# Surrogate-model predictions for materials that may not exist

Q: What does ML-HSE give for the (011) C7H13NO2 surface (P-1, No. 2) (from the bulk band edges)?
A: The valence band maximum below the vacuum level is 6.36 eV.

Task: estimate the ML-HSE result for the (001) surface of DyYSe3 (Pnma) (from the bulk band edges) (remark: 4f levels left out).
Answer: valence band maximum below the vacuum level 5.51 eV